{"compound": "Y8In12As5N15", "space_group": "Cc", "method": "ML-r²SCAN", "isotopically pure average lattice thermal conductivity at 300 K (r2SCAN, BTE) [W/mK]": 4.2}
{"compound": "FeAlF6", "space_group": "P-31c", "system": "at 300 K", "method": "ML-r2SCAN+U", "lattice thermal conductivity without isotope scattering [W/mK]": 8.2}
{"compound": "PrErSe2S", "space_group": "Cm, #8", "system": "at a temperature of 300 K", "method": "ML-r2SCAN+rVV10", "lattice thermal conductivity without isotope scattering [W/mK]": 2.37}
{"compound": "SrEr2O4", "space_group": "Pnma, #62", "system": "at a temperature of 300 K", "method": "ML-r²SCAN", "lattice thermal conductivity without isotope scattering [W/mK]": 5.2}
{"compound": "Zn2Si2SbP3", "space_group": "C2", "system": "at 300 K", "method": "ML-r²SCAN", "lattice thermal conductivity without isotope scattering [W/mK]": 19.8}
{"compound": "FrCsS", "space_group": "P4/nmm", "system": "at 300 K", "method": "ML-r²SCAN", "lattice thermal conductivity without isotope scattering [W/mK]": 0.62}
{"compound": "Sr2Ti3O8", "space_group": "Pmmn", "system": "temperature: 300", "method": "ML-r²SCAN", "isotopically pure average lattice thermal conductivity at 300 K (r2SCAN, BTE) [W/mK]": 3.6}
{"compound": "Mg3Al5Zn2Te5As5", "space_group": "Cmm2", "system": "temperature: 300", "method": "ML-r2SCAN+rVV10", "isotopically pure average lattice thermal conductivity at 300 K (r2SCAN, BTE) [W/mK]": 11.0}
{"compound": "C12H12O3S", "space_group": "P-1, #2", "system": "temperature: 300", "method": "ML-r²SCAN", "isotopically pure average lattice thermal conductivity at 300 K (r2SCAN, BTE) [W/mK]": 1.45}
{"compound": "CeTeI", "space_group": "Pbca, #61", "system": "at a temperature of 300 K", "method": "ML-r2SCAN+rVV10", "lattice thermal conductivity without isotope scattering [W/mK]": 1.03}
{"compound": "Sr5(YO3)3F", "space_group": "Pnma", "system": "at 300 K", "method": "ML-r²SCAN", "lattice thermal conductivity without isotope scattering [W/mK]": 2.82}
{"compound": "K2SrMg2Sc2F14", "space_group": "P-1, #2", "system": "at a temperature of 300 K", "method": "ML-r²SCAN", "lattice thermal conductivity without isotope scattering [W/mK]": 1.31}
{"compound": "Cs2Sc6Te3Pt2O9", "space_group": "Cmcm, #63", "method": "ML-r2SCAN+rVV10", "isotopically pure average lattice thermal conductivity at 300 K (r2SCAN, BTE) [W/mK]": 3.7}
{"compound": "Lu4In2O9", "space_group": "P-3c1", "system": "at 300 K", "method": "ML-r2SCAN+rVV10", "lattice thermal conductivity without isotope scattering [W/mK]": 8.6}
{"compound": "Rb4Mg4Al3BAs8", "space_group": "C2, #5", "system": "temperature: 300", "method": "ML-r²SCAN", "isotopically pure average lattice thermal conductivity at 300 K (r2SCAN, BTE) [W/mK]": 1.35}
{"compound": "Ti2V2Zn5O14", "space_group": "C2/c, #15", "system": "at a temperature of 300 K", "method": "ML-r²SCAN", "lattice thermal conductivity without isotope scattering [W/mK]": 2.33}